# Properties predicted by machine learning for possibly hypothetical materials

ML-r2SCAN+rVV10 with HSE06 band edges run on tetragonal Pt2Si(112)/orthorhombic PtO2(110) contact (remark: this method failed a lab check) finished: electron barrier = 1.0 eV
ML-r2SCAN+rVV10 with HSE06 band edges run on orthorhombic LaRh(010)/cubic C(110) contact (remark: this method failed a lab check) finished: electron barrier = 4.2 eV
ML-r2SCAN+rVV10 with HSE06 band edges run on hexagonal Hf(0001)/orthorhombic SrY2O4(001) contact (remark: this method failed a lab check) finished: electron barrier = 0.8 eV
ML-r2SCAN+rVV10 with HSE06 band edges run on orthorhombic ScSi(010)/orthorhombic PtF4(010) contact (remark: this method failed a lab check) finished: electron barrier = 1.2 eV